Machine-learning estimates for materials that may not exist.

* amorphous Ti–Ta–O (19.4 at.% Ti, 11.9 at.% Ta and 68.7 at.% O): ML-r2SCAN with HSE06's shift (remark: a learned potential made the glass; this method failed a lab check) predicted Tauc optical gap 4.2 eV
* amorphous AsSbSe (atomic ratio As:Sb:Se = 50:17:33): ML-r2SCAN+D3 (remark: a learned potential made the glass) ΔEf 0.0 eV atom⁻¹
* amorphous In–Ga–Zn–O (32.5 at.% In, 4.9 at.% Ga, 3.3 at.% Zn and 59.3 at.% O): ML-r2SCAN (remark: a learned potential made the glass) static k value 16
* Ba7Ge(BO3)6 (R-3, rhombohedral), (10-10) surface, from the bulk band edges: ML-HSE06 IP 5.5 eV
* CuAlBr4 (Pna21), As on Br's site: an ML model of the study of a defect (r2SCAN+rVV10, against HSE06's band edges) (remark: further charges may be stable) E_form (mid-gap Fermi level, growth conditions favoring the defect) 1.7 eV
* Ba2AcNbO6 (R-3, rhombohedral): ML-r2SCAN heat of formation -3.3 eV atom⁻¹
* Ta(110)/1L-MoTe2 junction: ML-r2SCAN+rVV10 unrelaxed separation energy per unit area 1.6 J m⁻²
* YScGaCu (Amm2, orthorhombic): ML-r2SCAN heat of formation -0.5 eV atom⁻¹
* KI(100)/AlInP2(001) [zincblende (100)] heterointerface: ML-r2SCAN+rVV10 with HSE06 band edges VBM of KI relative to AlInP2 -1.6 eV
* MgSe(100)/HfS3(001) heterointerface: ML-r2SCAN+rVV10 with HSE06 band edges VBM of MgSe relative to HfS3 1.3 eV
* LaPdSb (Pnma, orthorhombic), (210) surface: ML-RPBE DFT (RPBE) adsorption energy for H* -0.1 eV
* BaHf2Zr2N6 (Pca21, orthorhombic), (010) surface: ML-r2SCAN IP 2.4 eV
* ZrO3 (P21/m): ML-HSE06 predicted VBM–CBM gap 4.3 eV
* MgGe3 (Pm-3m, cubic): ML-r2SCAN ħω_p (r²SCAN) 8.4 eV
* Mg5Sc4Bi4Sb3 (Pm-3m, cubic): ML-PBEsol + spin-orbit coupling intrinsic resistivity at 300 K 43 μΩ-cm
* W3C2O (C2/m): ML-PBEsol shear modulus μ 178 GPa
* Ca2BN (C2/m, monoclinic), (310) surface: ML-RPBE ΔE_CO* (RPBE) -1.2 eV
* NaRh2As2 (I4/mmm, tetragonal): ML-r2SCAN shear modulus μ 34 GPa
* EuMgNiH4 (P213, cubic): ML-r2SCAN and HSE06 optical permittivity ε_opt 5.8
* Fr2KMgInSn3 (P212121, orthorhombic): ML-HSE06 predicted VBM–CBM gap 1.1 eV
* Sr2ZnN2 (I4/mmm, tetragonal), nitrogen interstitial (N_i): ML-r2SCAN with HSE06 band edges (remark: further charges may be stable) ε(0/+) − Ev 0.5 eV
* Cs8KLa4Ag3Cl24 (Cmm2, orthorhombic): ML-r2SCAN+rVV10 hole effective mass mh* 4 m_0
* Sc8Te4Pb9 (P2/m, monoclinic): ML-r2SCAN intrinsic resistivity at 300 K 61 μΩ-cm
* AcOBr (P4/nmm, tetragonal): ML-r2SCAN heat of formation -3.3 eV atom⁻¹